YTlLiBr5 in C2/c, #15 by ML-r2SCAN+rVV10 → predicted band gap 4.0 eV
junction between β-Al1.5In0.25Ga0.25O3 and β-Al1.25In0.25Ga0.5O3 grown on β-Ga2O3(001) by an ML model of a dielectric-dependent hybrid + SOC (remark: this method failed a lab check) → electron barrier from the first layer into the second -0.2 eV
Pb4Mg3Se7 in R3, #146 by ML-r2SCAN+rVV10 → predicted band gap 1.6 eV
N3Rh4Cd in R-3m, (10-17) surface by ML-DFT-r2SCAN → surface energy 1.3 J/m²
glassy 49.2Lu2O3-41.3MgO-9.5B2O3 (mol%) by ML-r2SCAN+rVV10 (remark: a learned potential made the glass) → Young's modulus 116 GPa
Ti3V5N in P63/mcm, #193 by ML-DFT-r2SCAN → bulk modulus 166 GPa
monolayer phosphorene on a Ni(100) electrode by ML-r2SCAN+rVV10 → unrelaxed work of separation 4.2 J/m²
In2GeTe in I-42d, (110) surface by ML-r2SCAN+rVV10 → ionization potential 4.8 eV